Cs12CaHg11Sb12Se36 (Cm) by ML-HSEsol => predicted energy band gap 1.77 eV
Al2Ga2AgP10Au (P1) by ML-HSEsol => predicted energy band gap 1.08 eV
MoIrW2Se6O2 (P-6m2) by ML-hybrid DFT (HSE06) => predicted energy band gap 0.33 eV
calcium hafnium sulfide CaHfS3 (P21/m) by ML-hybrid DFT (HSE06) => predicted energy band gap 1.97 eV
Cs9PTe3 (Pm-3m) by ML-hybrid DFT (HSE06) => predicted energy band gap 1.19 eV
Cs2As2F (C2/m) by ML-hybrid DFT (HSE06) => predicted energy band gap 0.90 eV
Te20H18O2N4 (P-1) by ML-HSE06+D3 => predicted energy band gap 0.49 eV
CaLaAlTiO6 (F-43m) by ML-hybrid DFT (HSE06) => predicted energy band gap 4.51 eV
C8H10Sr2N4O10Fe (P-1) by ML-hybrid DFT (HSE06) => predicted energy band gap 3.85 eV
Cs5LiCuMoH12 (P-1) by ML-hybrid DFT (HSE06) => predicted energy band gap 2.13 eV
LuMgAsS3 (R3m) by ML-HSEsol => predicted energy band gap 1.60 eV
La4ScBiTe5O4 (Cm) by ML-hybrid DFT (HSE06) => predicted energy band gap 1.40 eV